Learned estimates of DFT results for known or invented materials (not simulated directly).

We ran an ML model of the study of a defect (r2SCAN+rVV10, against HSE06's band edges, with one trapped carrier's self-interaction removed) on Na substituting for Zn in CdZn2Se3 (Cc, monoclinic) (remark: further charges may be stable) and found that its defect's formation energy in mid-gap, under the growth that favours it is 0.6 eV.